Calculated results with some random noise added

A nearest-neighbor pair of W on the Hf site and Mg replacing a Hf atom in monoclinic HfO2 (P21/c) was studied in approximate HSE06, where its binding energy with the Fermi level at mid-gap equals 1.12 eV.
The F_i defect next to the P_Si substitutional defect in 4H-SiC (P63mc) was studied in approximate HSE06, where its pair binding energy for a Fermi level at the conduction band's bottom equals 0.54 eV.
Substitutional S on the P site and one H atom in an interstitial position on neighbouring sites in zinc-blende GaP was studied in approximate HSE06, where its E_B (neutral) equals 2.25 eV.
Within approximate HSE06, a complex of a Si atom occupying an As site and a Li interstitial in zinc-blende GaAs is found to have a pair binding energy (Si_As(-1) + Li_i(+1) → Si_As–Li_i(0)) of 0.16 eV.
The 1NN complex of a single Ga atom replacing Si with a single Na interstitial in α-quartz SiO2 (P3221) was studied in approximate HSE06, where its binding energy (positive if they attract) (Ga_Si(-1) + Na_i(+1) → Ga_Si–Na_i(0)) equals 1.35 eV.
Within approximate HSE06, B on Ga's site next to a vacancy of Ga in wurtzite GaN (remark: B_Ga–v_Ga can rearrange into a lower defect) is found to have a charge-conserving binding energy for B_Ga(0) + v_Ga(+1) → B_Ga–v_Ga(+1) of 0.28 eV.
Within approximate HSE06, one S atom in place of a host O atom directly beside N at a site normally held by O in β-Ga2O3 (C2/m) is found to have a binding energy associated with N_O(+1) + S_O(0) → N_O–S_O(+1) of 2.03 eV.
Ge replacing an Al atom paired with Li substituting for Al in wurtzite AlN was studied in approximate HSE06, where its binding energy (positive if they attract) (between neutral defects) equals 5.06 eV.
Substitutional Zn on the Al site immediately neighbouring the Y-on-Al substitution in α-Al2O3 (R-3c) was studied in approximate HSE06, where its binding energy of the pair in charge state +2 equals 0.08 eV.
Within approximate HSE06, a V_S vacancy next to a vacant W site in 2H-WS2 (remark: a lower state of v_S–v_W(-1) may be missing) is found to have a fixed-charge binding energy for v_S(0) + v_W(-1) → v_S–v_W(-1) of 2.06 eV.
Hf on Zr's site next to a vacancy of O in monoclinic ZrO2 was studied in approximate HSE06, where its E_B (neutral) equals -0.12 eV.